# Estimates from a network trained on simulations (not first-principles results)

When Rh4Pd5Ge (space group P4/m) is calculated with ML-r2SCAN+rVV10, quasi-harmonic to first order, the mean linear thermal expansion at 300 K by r2SCAN is 10.8 10⁻⁶/K.
When Bi7Sr8Mg9 (space group P-3m1) is calculated with ML-r2SCAN, quasi-harmonic to first order, the mean linear thermal expansion at 300 K by r2SCAN is 18.0 10⁻⁶/K.
We ran ML-r2SCAN on barium metaborate (space group Pnma) and found that its mean linear thermal expansion at 300 K is 12.6 ppm/K.
We ran ML-r2SCAN, quasi-harmonic to first order on CaLaYScRu2 (space group P4mm) and found that its mean linear thermal expansion at 300 K by r2SCAN is 10.2 10⁻⁶/K.
When Zr21TiCr3B8C6 (space group P6/mmm) is calculated with ML-r2SCAN, quasi-harmonic to first order, the mean linear thermal expansion at 300 K by r2SCAN is 6.4 10⁻⁶/K.
When Ba3SnO5 (space group P4/ncc) is calculated with ML-r2SCAN, the mean linear thermal expansion at 300 K is 13.1 ppm/K.
When Mn5CP2 (space group Cmcm) is calculated with ML-r2SCAN, the mean linear thermal expansion at 300 K is 12.8 ppm/K.
We ran ML-r2SCAN, quasi-harmonic to first order on Mn15Cr4Co6Si15 (space group Pmmn) and found that its mean linear thermal expansion at 300 K by r2SCAN is 11.6 10⁻⁶/K.
We ran ML-r2SCAN, quasi-harmonic to first order on Rb2Cd2Se2S (space group C2/m) and found that its mean linear thermal expansion at 300 K by r2SCAN is 21.2 10⁻⁶/K.
We ran ML-r2SCAN on CuMnCr4S8 (space group F-43m) and found that its mean linear thermal expansion at 300 K is 7.8 ppm/K.
When La2Sc2CSe3 (space group P-3) is calculated with ML-r2SCAN, quasi-harmonic to first order, the mean linear thermal expansion at 300 K by r2SCAN is 11.4 10⁻⁶/K.
We ran ML-r2SCAN on MoO2(SeO3) (space group P-1) and found that its mean linear thermal expansion at 300 K is 15.2 ppm/K.
We ran ML-r2SCAN, quasi-harmonic to first order on Mn3CdNiO (space group I4/mmm) and found that its mean linear thermal expansion at 300 K by r2SCAN is 14.1 10⁻⁶/K.
We ran ML-r2SCAN, quasi-harmonic to first order on LiCl·H2O (space group Cmcm) and found that its mean linear thermal expansion at 300 K by r2SCAN is 30.6 10⁻⁶/K.
We ran ML-r2SCAN on V5Ge2B (space group Cmmm) and found that its mean linear thermal expansion at 300 K is 7.7 ppm/K.
We ran ML-r2SCAN, quasi-harmonic to first order on Zr5InNi3 (space group P63/mcm) and found that its mean linear thermal expansion at 300 K by r2SCAN is 9.9 10⁻⁶/K.
When Ba6Ag3Ge5 (space group Cm) is calculated with ML-r2SCAN, the mean linear thermal expansion at 300 K is 16.9 ppm/K.
When Ba3In2O5Se (space group P4/mmm) is calculated with ML-r2SCAN, quasi-harmonic to first order, the mean linear thermal expansion at 300 K by r2SCAN is 14.3 10⁻⁶/K.
When RuB (space group P213) is calculated with ML-r2SCAN, the mean linear thermal expansion at 300 K is 5.1 ppm/K.
When Na6AlAs3 (space group P63/m) is calculated with ML-r2SCAN, the mean linear thermal expansion at 300 K is 27.0 ppm/K.
When Ca3BaZn4 (space group Amm2) is calculated with ML-r2SCAN, quasi-harmonic to first order, the mean linear thermal expansion at 300 K by r2SCAN is 19.8 10⁻⁶/K.
When Mg9Nb5B4C3 (space group Pmm2) is calculated with ML-r2SCAN, quasi-harmonic to first order, the mean linear thermal expansion at 300 K by r2SCAN is 9.9 10⁻⁶/K.
When Tl2Ag5HgPtF13 (space group Fmm2) is calculated with ML-r2SCAN, quasi-harmonic to first order, the mean linear thermal expansion at 300 K by r2SCAN is 20.6 10⁻⁶/K.
When Cr5Se4 (space group C2/m) is calculated with ML-r2SCAN, the mean linear thermal expansion at 300 K is 16.7 ppm/K.